Estimated by a model fitted to DFT

Fm-3m lithium sulfide (110)/P4/nmm SmSF (001) stack; estimated r²SCAN+rVV10; interface separation energy: 0.67 J m⁻²